double perovskite calcium magnesium tungstate was studied in ML-r2SCAN + spin-orbit coupling, where its conduction-band spin splitting Δc equals 0 meV.

Within ML-DFT-r2SCAN, K2In2B2P4O16(OH)2 [P-1] is found to have an electron polaron binding energy of 183 meV.

Ba3Sr3Al3Zn8Pd6 [P3m1] was studied in ML-DFT-r2SCAN, where its density ρ equals 6.0 g/cc.

GePd3(PO4)6 [R3] was studied in ML-DFT-r2SCAN, where its effective mass of holes in the a–b plane equals 14 m0.